Neural-network predictions for possibly hypothetical materials.

Within ML-r2SCAN, Ba3CaSi2Mo2O14 in Imm2 is found to have a minimum lattice thermal conductivity of 0.94 W/(m K).

Within ML-r2SCAN, Ce2GdSn2O4 in Cmcm (remark: probably metallic, and in good metals electrons carry most of the heat) is found to have a minimum lattice thermal conductivity of 0.677 W/(m K).

Within ML-r2SCAN, CuZr₃Ru₂ in P4/mmm (remark: probably metallic, and in good metals electrons carry most of the heat) is found to have a minimum lattice thermal conductivity of 0.93 W/(m K).

LuMoO₄F in P1̄ was studied in ML-r2SCAN, where its minimum lattice thermal conductivity equals 0.93 W/(m K).

Within ML-r²SCAN+rVV10, ZrSc₂Ni₆Te₇ in P4/mmm (remark: probably metallic, and in good metals electrons carry most of the heat) is found to have a minimum lattice thermal conductivity of 0.613 W/(m K).

Within ML-r2SCAN, Cr₃NbW₂ in P4/mmm (remark: probably metallic, and in good metals electrons carry most of the heat) is found to have a minimum lattice thermal conductivity of 1.12 W/(m K).

La₂Ir₄ZnAl₃ in P4mm was studied in ML-r2SCAN (remark: probably metallic, and in good metals electrons carry most of the heat), where its minimum lattice thermal conductivity equals 0.679 W/(m K).

Within ML-r2SCAN, YbNiIn4 in Cmcm (remark: probably metallic, and in good metals electrons carry most of the heat) is found to have a minimum lattice thermal conductivity of 0.525 W/(m K).

Sr3SnGaSi2 in R3m was studied in ML-r2SCAN (remark: probably metallic, and in good metals electrons carry most of the heat), where its minimum lattice thermal conductivity equals 0.598 W/(m K).

IrGa₄ in P4/nbm was studied in ML-r2SCAN (remark: probably metallic, and in good metals electrons carry most of the heat), where its minimum lattice thermal conductivity equals 0.676 W/(m K).

Within ML-r²SCAN+U, LaHfFeSb4O15 in P1 is found to have a minimum lattice thermal conductivity of 1.27 W/(m K).

ordered CuTe₁.₅Se₀.₅ in Pm was studied in ML-r2SCAN (remark: probably metallic, and in good metals electrons carry most of the heat), where its minimum lattice thermal conductivity equals 0.457 W/(m K).